Surrogate-model predictions for known or invented materials (not calculations)

crystal, space group, system, functional, remark, result
Sr2ZnN2(001) (I4/mmm)/Bi2GeTe4(0001) (R-3m), -, -, ML-r²SCAN+rVV10 with HSE06 band edges, -, valence band lineup (Sr2ZnN2 measured from Bi2GeTe4) 0.5 eV
TaSn8, P-1, -, ML-LDA, -, formation energy per atom 0.1 eV per atom
amorphous Sn73Si19W8 oxide, -, -, ML-r²SCAN+rVV10, a learned potential made the glass, formation energy E_f -2.0 eV per atom
PdMg3La, P21/m, -, ML-r2SCAN, -, estimated band gap 0.0 eV
CoRuSi, Pnma, "neutral Si vacancy, Si-rich", ML-r2SCAN, -, defect formation enthalpy ΔH_f 3.1 eV
Ga2Ir5Ta, I4/mmm, -, ML-r2SCAN, -, Drude plasma energy ħΩ_p 3.5 eV
"interface of In0.5Ga0.5As0.5P0.5 with In0.1875Al0.8125As0.6875Sb0.3125, pseudomorphic on GaAs(001)", -, -, ML-HSE06 + spin-orbit coupling, this method failed a lab check, valence band lineup (In0.5Ga0.5As0.5P0.5 measured from In0.1875Al0.8125As0.6875Sb0.3125) -0.3 eV
Rb3IrH6, Fm-3m, (210) surface, ML-r2SCAN, -, γ_surf 0.3 J/m^2
AmSrO4, P-3m1, -, ML-HSE06, -, estimated band gap 1.7 eV
In0.0625Al0.0625Ga0.875As/GaAs0.8125P0.1875 on GaAs(001), -, -, ML-HSE06 + spin-orbit coupling, this method failed a lab check, valence band lineup (In0.0625Al0.0625Ga0.875As measured from GaAs0.8125P0.1875) 0.0 eV
GaFeO3, R-3c, "iron vacancy diffusion, ion charge: 3, path: the easiest", ML-r²SCAN+U on a learned potential's paths, -, diffusion barrier 1.8 eV
bilayer P2Te3, -, -, ML-r²SCAN+rVV10, this method failed a lab check, work of adhesion (W_ad) 0.33 J/m^2
GaCuSeS, P3m1, -, ML-HSE06, -, high-frequency relative permittivity 7.2
Mo2Sb3P2, Amm2, -, ML-HSE06, -, estimated band gap 0.0 eV
Mg2Sc6Se5S6, P3m1, -, ML-r²SCAN and r²SCAN+rVV10, -, total (electronic + ionic) dielectric constant 15
TiScYCaO6, Pc, -, ML-r2SCAN, without LO-TO splitting, ω_max(Γ) 743 cm^-1
AlSb/In0.375Al0.625As0.75Sb0.25 on In0.75Al0.25As(001), -, -, ML-HSE06 + spin-orbit coupling, this method failed a lab check, conduction band lineup (In0.375Al0.625As0.75Sb0.25 measured from AlSb) -0.4 eV
S solute in Al at 400 K, -, -, ML-r2SCAN, -, ΔG_seg at grain boundaries -1.1 eV
Al2O3(0001) (R-3c) with a Nb5Se4(110) (I4/m) overlayer, -, -, ML-r²SCAN+rVV10 with HSE06 band edges, this method failed a lab check, Schottky barrier to the conduction band 4.4 eV
"interface of β-Al1.5In0.25Ga0.25O3 with β-(AlxGa1−x)2O3 (x = 0.375), pseudomorphic on β-Al1.25In0.25Ga0.5O3(001)", -, -, an ML model of a dielectric-dependent hybrid + spin-orbit coupling, this method failed a lab check, conduction band lineup (β-Al0.75Ga1.25O3 measured from β-Al1.5In0.25Ga0.25O3) -0.2 eV
LiPSe2, Cc, -, ML-r²SCAN+rVV10, -, bulk elastic modulus 27 GPa
YbO2F2, C2/m, -, ML-HSE06, -, formation energy per atom -2.6 eV per atom
AlSb(110)–Pt3Sn interface, -, -, ML-r²SCAN with HSE06 band edges, this method failed a lab check, Schottky barrier to the conduction band 1.0 eV
BaSi2O5, Fd-3m, -, ML-r²SCAN+rVV10, -, hole effective mass m_h* 2.8 m0